These calculated values have been blurred a little, so none is exact

Q: What does approximate HSE06 hybrid DFT give for F on O's site next to a vacancy of O in monoclinic HfO2 (P21/c)?
A: The pairing energy for neutral pair from neutral constituents (energy released on pairing) is 0.55 eV.